Estimates from a network trained on simulations for materials that may not exist:

| Formula | Space group | Theory | Bulk elastic modulus [GPa] |
|---|---|---|---|
| YNiPtZn | P-3m1 | ML-r2SCAN meta-GGA | 118 |